## melt-quenched amorphous Al33.8Zr7.4O45.3N13.5
ML-r²SCAN+rVV10 results
remark: a learned potential made the glass
ΔE_form: -2.8 eV per atom

## monoclinic Sc3HfN(31-2) surface (C2/m)
ML-r2SCAN results
work function: 3.5 eV

## TaMnIn2 (P4mm)
ML-r2SCAN results
enthalpy of formation: 0.1 eV per atom

## tetragonal ordered Ga0.5Al1.5O3(110) surface (I4_1/amd), from the bulk band edges
ML-r2SCAN results
VBM depth below vacuum: 7.4 eV

## ScP on CdSe (000-1)
ML-r²SCAN with HSE06 band edges results
remark: this method failed a lab check
n-type Schottky barrier: 0.1 eV

## cubic Tc2WV(311) surface (Fm-3m)
ML-r2SCAN results
adsorption energy E_ads of F at the r2SCAN level: -2.0 eV

## a-Al2O3 with a Sn3Al metal gate
ML-r2SCAN results
remark: a learned potential made the glass
unrelaxed work of separation: 0.8 J/m2

## Ca4Ge4O11 (P1)
ML-HSE06 results
estimated band gap: 3.0 eV

## orthorhombic ordered Cs0.25K0.75Br (Cmmm)
ML-r²SCAN+rVV10 results
effective mass (holes): 2.9 m_e

## tetragonal Cu3Te2(001) surface (P-42_1m)
ML-r²SCAN+D4 results
surface energy σ: 0.3 J/m2

## orthorhombic IrCa3O5(001) surface (Pmma), from the bulk band edges
ML-HSE06 results
VBM depth below vacuum: 3.7 eV

## CsNaCeF6 (P312)
ML-r2SCAN results
average electron effective mass: 48 m_e

## rhombohedral CuIr2Fe(0001) surface (R-3m)
ML-RPBE results
RPBE-calculated oxygen adsorption energy ΔE_O*: 0.6 eV

## monoclinic SnTeO4 (C2/c), vacancy-mediated Sn self-diffusion, ion charge: 3, path: the easiest
ML-r²SCAN on a learned potential's paths results
migration barrier Em: 2.1 eV

## BaS3 (001) [P-42_1m]/WO3 (001) [P4/nmm]
ML-r²SCAN+rVV10 results
remark: this method failed a lab check
interface separation energy: 0.4 J/m2

## Rb4IrO4 (C2/m), (001) surface, from the bulk band edges
ML-HSE06 results
VBM depth below vacuum: 2.5 eV

## rhombohedral SnAc2Se (R3)
ML-r2SCAN results
estimated band gap: 0.1 eV

## rhombohedral IrVF6 (R-3), 300 K
ML-r²SCAN+U results
isotopically pure lattice thermal conductivity: 13 W m⁻¹ K⁻¹

## monoclinic LaAg(C2O4)(SO4)·H2O (C2/m)
ML-r²SCAN+rVV10 results
effective mass (holes): 9 m_e

## PbTcO3 (R-3c), (11-20) surface
ML-r²SCAN+rVV10 results
VBM depth below vacuum: 4.9 eV

## melt-quenched amorphous Zr-Ge-Ir-As (40 at.% Ge, 8 at.% Ir and 7 at.% As, balance Zr)
ML-r²SCAN with HSE06's shift results
remark: a learned potential made the glass; this method failed a lab check
estimated optical gap E_opt from Tauc extrapolation: 2.5 eV

## GeS2 (P42/nmc)
ML-r2SCAN results
estimated band gap: 1.5 eV

## cubic W2Pb3O9 (P-43m)
ML-r2SCAN results
remark: without LO-TO splitting
highest phonon wavenumber at q = 0 (without LO–TO splitting): 921 cm-1

## tetragonal Pt7Ni9Cr2V6 (I4/mmm)
ML-r2SCAN results
estimated band gap: 0.0 eV